These calculated values have been blurred a little, so none is exact

β-gallia, Ga-site Sn complexed with Ga-site Ti by approximate hybrid DFT (HSE06) -> binding energy (positive if they attract) (between neutral defects) 0.21 eV
elemental silicon, Ga substitutional complexed with a Li interstitial by approximate hybrid DFT (HSE06) -> binding energy (positive if they attract) (between neutral defects) 1.29 eV
o-hafnium dioxide (No. 29), Hf-site Si complexed with an O self-interstitial by approximate hybrid DFT (HSE06) -> binding energy (positive if they attract) (Si_Hf(+1) + O_i(0) → Si_Hf–O_i(+1)) 1.04 eV
quartz (silicon(IV) oxide) (No. 154), Si-site Sn complexed with an O vacancy by approximate hybrid DFT (HSE06) (remark: Sn_Si–v_O(+2) may not be converged) -> binding energy (positive if they attract) (Sn_Si(0) + v_O(+2) → Sn_Si–v_O(+2)) 0.58 eV
gallium mononitride, Ga-site B complexed with N-site O by approximate hybrid DFT (HSE06) -> binding energy (positive if they attract) (between neutral defects) 0.9 eV
hexagonal boron nitride, B-site C complexed with B-site C by approximate hybrid DFT (HSE06) -> binding energy (positive if they attract) (C_B(0) + C_B(0) → C_B–C_B(0)) -0.03 eV
hafnium zirconate (No. 7), Hf-site La complexed with Hf-site Si, chemically ordered alloy by approximate hybrid DFT (HSE06) (remark: La_Hf–Si_Hf(-1) can rearrange into a lower defect) -> binding energy (positive if they attract) (La_Hf(-1) + Si_Hf(0) → La_Hf–Si_Hf(-1)) 0.93 eV
4H-carborundum, Si-site P complexed with Si-site P by approximate hybrid DFT (HSE06) -> binding energy (positive if they attract) (P_Si(+1) + P_Si(+1) → P_Si–P_Si(+2)) -0.68 eV